Approximate values: calculated results with some random noise added.

Q: What is the approximate r²SCAN+rVV10 with HSE06 band edges hole barrier from Rb2S3 into Cu2ZnSnS4 for Cu2ZnSnS4(001) (I-4) covered by Rb2S3(010) (Cmc21)? A: 0.1 eV.
System: O as an interstitial at the interface of Ge on Si(111) (1.95×10¹⁴ per cm²); functional: approximate HSE06; interface segregation energy E_seg with respect to bulk Si: 0.02 eV.
We report the approximate r²SCAN+rVV10 with HSE06 band edges electron barrier from ZrS3 into SiH for the 2D heterostructure SiH/ZrS3 as about 1.3 eV.
If you need the electron barrier from In0.25Al0.75Sb into In0.875Al0.125As0.875Sb0.125 for the interface of InxAl1−xSb (x = 0.25) with In0.875Al0.125As0.875Sb0.125, coherently strained to (001)-oriented InAs, approximate HSE06 + SOC gives about -1.16 eV.
What does approximate HSE06 give for the pair binding energy for neutral pair from neutral constituents (> 0 is attractive) of the carbon-hydrogen pair (C(Al)–H(i)) in α-aluminium oxide? 4.38 eV.
Within the approximate r2SCAN approximation, the interface segregation energy E_seg with respect to bulk Si for an interfacial Ga_Ge or Ga_Si defect in the Ge/Si(001) heterostructure (0.84×10¹⁴ atoms/cm²) takes the value -0.4 eV.
Here the ε(0/1-) − E_v for the aluminum-aluminum pair (AlC–AlC) in cubic diamond (carbon) is given by approximate r2SCAN as about 3.3 eV.
According to approximate HSE06, the ΔE_seg (Si0.5Ge0.5 bulk → interface) for Na as an interstitial at the interface of Si0.5Ge0.5 on Si(110) (1.19×10¹⁴ per cm²) (remark: the alloy is an ordered stand-in) equals about 0.0 eV.
The interface segregation energy E_seg with respect to bulk Si for the Si/Si0.75Ge0.25(001) heterostructure with Sn replacing an interfacial Ge or Si atom (1.66×10¹⁴ atoms/cm²) (remark: the alloy is an ordered stand-in), according to approximate HSE06, is -0.03 eV.
The ε(2+/0) − E_v obtained with approximate PBE0 for the germanium-oxygen pair (GeAl–ON) in aluminium nitride is about 3.7 eV.
Note on Sr5Si3 on SiGe(110): φ_Bp with approximate r²SCAN with HSE06 band edges is 0.58 eV.
The approximate HSE06 + SOC result for the electron barrier from GaAs0.625Sb0.375 into In0.6875Ga0.3125As of the interface of GaAs1−xSbx (x = 0.375) with InxGa1−xAs (x = 0.6875), coherently strained to (001)-oriented InP is about -0.4 eV.
For the oxygen-fluorine pair (O(N)–F(i)) in gallium(III) nitride (remark: F_i can rearrange into a lower defect), the pair binding energy for neutral pair from neutral constituents (> 0 is attractive) at the approximate HSE06 level of theory is about 2.5 eV.
The value we adopt for the approximate r2SCAN diffusion activation energy Q of diffusion of rhodium-site molybdenum via rhodium vacancies in metallic rhodium is about 3.80 eV.
In the approximate r²SCAN+rVV10 with HSE06 band edges description of InPS4(100) (I-4) with a FeB(001) (Pnma) overlayer (remark: this method failed a lab check: a barrier's change between two metals on one substrate), the φ_Bp is about 2.28 eV.
Applied to diffusion of carbon-site bismuth via carbon vacancies in carbon (Fd-3m, diamond-cubic, q=-1) (remark: r2SCAN's barrier changed by -0.99 eV from the smaller supercell to the larger, so it may not be converged in the cell's size), approximate HSE06 gives the highest transition state energy for dopant hopping as about 10.2 eV.
